ML-HSE06 with spin–orbit coupling predicts that ZnO/Mg$_{0.375}$Cd$_{0.0625}$Zn$_{0.5625}$O grown on GaN(10$\bar{1}$0) (remark: this method failed a lab check) has a band offset CBM(second layer) − CBM(first layer) of 0.3 eV. ML-r2SCAN+rVV10 with HSE06 band edges predicts that tetragonal ZrO$_2$(101)/tetragonal SnO$_2$(110) has a band offset VBM(film) − VBM(substrate) of -0.1 eV. ML-DFT-r2SCAN predicts that the (100) surface of ScP$_3$O$_9$ (P2$_1$/m, no. 11) has an ionization potential (IP) of 8.0 eV. ML-DFT-HSE06 gives Cs$_2$RbIn$_3$F$_{12}$ (R$\bar{3}$m, no. 166) an estimated energy band gap of 6.6 eV. ML-r2SCAN+rVV10 predicts that Sc(0001) on Pt2Si(112) (ThH2 structure) (remark: this method failed a lab check) has a work of separation W$_{sep}$ of 4.3 J/m2. ML-r2SCANh predicts that La24In7GaO48 (Pm) has an estimated energy band gap of 4.1 eV. ML-r2SCAN+U gives AgLaHfWO$_6$ (P2$_1$/m, no. 11) a conduction-band effective mass of 1.2 m_e. ML-HSE06 with spin–orbit coupling predicts that In0.4375Ga0.5625As/GaAs0.375P0.625 on GaAs(001) (remark: this method failed a lab check) has a band offset CBM(second layer) − CBM(first layer) of 0.6 eV. ML-r2SCAN+rVV10 predicts that amorphous Bi$_{0.74}$Ta$_{0.26}$O$_{1.76}$ (remark: a learned potential made the glass) has an E of 54 GPa. ML-r2SCAN+rVV10 predicts that Tl$_2$W$_3$Te$_7$I$_6$ (P31m, no. 157) has a conduction-band effective mass of 0.9 m_e. ML-DFT-r2SCAN gives the (100) surface of In2ReO6 (P42/mnm) (from the bulk band edges) an ionization potential (IP) of 6.3 eV. ML-DFT-r2SCAN predicts that ScMg$_5$Ni$_6$ (Cmmm, no. 65) has an intraband plasma frequency of 4.8 eV.